Surrogate-model predictions

Q: What does surrogate r²SCAN+rVV10 give for Si2N2O(110) (sinoite structure) covered by Ba(110) (remark: this method failed its lab check)?
A: The W_sep is 2.29 J/m².

Q: What does surrogate r²SCAN+rVV10 give for CoB(001) on Sc3InN(100)?
A: The W_sep is 3.87 J/m².

Task: estimate the surrogate r²SCAN+rVV10 result for P42/nmc Nb4O5(100) on Cmc21 ZrGeTe4(010) (remark: this method failed a lab check: work of separation).
Answer: W_sep 1.62 J/m²

Task: estimate the surrogate r²SCAN+rVV10 result for CsAu(110) on ZnPtF6(12-32).
Answer: W_sep 1.11 J/m²

Task: estimate the surrogate r²SCAN+rVV10 result for P63/mcm Hf5Si3(10-10) on F-43m BP(110) (remark: this method failed a lab check: work of separation).
Answer: W_sep 3.75 J/m²

Q: What does surrogate r²SCAN+rVV10 give for NdTe(100) on Co2Si(001)?
A: The W_sep is 2.12 J/m².

Q: What does surrogate r²SCAN+rVV10 give for CaTi2O4(010) on TaNi3(100)?
A: The W_sep is 2.65 J/m².

Task: estimate the surrogate r²SCAN+rVV10 result for hexagonal CuAlO2(11-20) on MgMoN2(0001).
Answer: W_sep 2.03 J/m²